Lu(0001) (P6_3/mmc)/Hf2Si(101) (I4/mcm) stack; ML-r²SCAN+rVV10 (remark: this method failed a lab check); interface separation energy: 3.11 J/m^2
Hf2 N3 Ti2 (space group R-3m, No. 166), (20-25)-oriented surface; ML-r2SCAN; work function Φ: 3.08 eV
Sr3CaMg2N4 (space group P21/m); ML-r²SCAN+rVV10; CBM effective mass: 0.31 m_0
non-crystalline Ti0.57Lu0.22Nb0.21O1.995; ML-r2SCAN (remark: a learned potential made the glass); zero-frequency dielectric constant: 24.8
AlInAs2(112) (P-4m2) [zincblende (110)] grown on CdS(110) (F-43m); ML-r²SCAN+rVV10 with HSE06 band edges; valence band step from CdS to AlInAs2: 1.39 eV
Co1 Fe3 Ta2 (space group R-3m, No. 166); ML-r2SCAN; ħω_p: 3.06 eV
Hf1 N1 Ta2 (space group P4/nmm, No. 129); ML-r2SCAN; predicted energy band gap: 0.00 eV
largely disordered Si3Mo/a-HfO2 stack; ML-r2SCAN (remark: a learned potential made the glass); unrelaxed W_sep: 1.94 J/m^2
Ba1 O4 Rb2 Zn2 (space group C2/m, No. 12), (4 0 1)-oriented surface; ML-r2SCAN; surface energy σ: 0.46 J/m^2
C2/m NbSb2(001) on Pnma GdGaO3(100); ML-r²SCAN+rVV10 with HSE06 band edges (remark: this method failed a lab check; 4f levels left out); Schottky barrier Φn: 1.72 eV
non-crystalline Al0.66Zr0.18Hf0.16O1.67; ML-r²SCAN+rVV10 (remark: a learned potential made the glass); energy of formation from the elements: -3.40 eV/atom
Cs1 Fe2 Te2 (space group Cmmm, No. 65), V_Cs center; ML-r²SCAN with HSE06 band edges (remark: further charges may be stable); acceptor ionization energy (0/-): 0.30 eV
TbCuO2 (space group R-3m); ML-r²SCAN+U; formation energy from the elements: -2.68 eV/atom
F1 O4 Rb1 Ru2 (space group Pna2_1, No. 33); ML-HSE06; predicted energy band gap: 1.78 eV
non-crystalline aluminum silicon yttrium boron oxynitride (Si/(Al+Si+Y+B) = 0.25, Y/(Al+Si+Y+B) = 0.25, B/(Al+Si+Y+B) = 0.05, N/(N+O) = 0.26); ML-r2SCAN (remark: a learned potential made the glass); zero-frequency dielectric constant: 10.7
non-crystalline La0.7Si0.15Ta0.12W0.03O1.74; ML-r²SCAN+rVV10 (remark: a learned potential made the glass); tensile modulus: 80 GPa
Bi1 O4 V1 (space group I4_1/a, No. 88), Si_V center; ML-HSE06 (remark: further charges may be stable); acceptor ionization energy (0/-): 0.33 eV
Al1 In1 O4 Zn2 (space group P-3m1, No. 164); ML-r2SCAN; static εr: 12.9
Be1 Cd2 Te3 (space group Cmc2_1, No. 36); ML-r²SCAN+rVV10; shear modulus G: 19.4 GPa
amorphous Ti56Te36Pb8 oxide; ML-r²SCAN+rVV10 (remark: a learned potential made the glass); mass density ρm: 4.96 g/cm³
crystalline HfCd/a-HfSiO4 stack; ML-r2SCAN (remark: a learned potential made the glass); unrelaxed W_sep: 2.00 J/m^2
Al3 Pt1 Zr12 (space group P4/mmm, No. 123); ML-r2SCAN; predicted energy band gap: 0.00 eV
non-crystalline Ge0.9Al0.1O1.95; ML-r²SCAN+rVV10 (remark: a learned potential made the glass); mass density ρm: 3.57 g/cm³
Al4 Ca1 Sm1 (space group F-43m, No. 216); ML-r2SCAN; ħω_p: 4.16 eV
MgSbF5 (space group P21/c); ML-r2SCAN; formation energy from the elements: -3.05 eV/atom
Ag2 F2 O2 (space group P2_1/c, No. 14); ML-r2SCAN; hole effective mass mp*: 2.22 m_0
non-crystalline Al0.49K0.47Zr0.04O1.05; ML-r²SCAN+rVV10 (remark: a learned potential made the glass); energy of formation from the elements: -2.82 eV/atom
amorphous Ti50Si40Zr10 oxide; ML-r²SCAN+rVV10 (remark: a learned potential made the glass); energy of formation from the elements: -3.17 eV/atom
amorphous Si64Zr21Hf15 oxide; ML-r²SCAN+rVV10 (remark: a learned potential made the glass); energy of formation from the elements: -3.19 eV/atom
Br4 O3 Rb10 (space group P-1, No. 2); ML-r2SCAN; hole effective mass mp*: 7.2 m_0
Ba1 Li3 Sb2 (space group C2/m, No. 12); ML-r²SCAN+rVV10; αV/3 at 300 K: 20.9 10⁻⁶/K
In(101) in contact with La2SiO5(100); ML-r²SCAN+rVV10 with HSE06 band edges; Schottky barrier Φn: 2.25 eV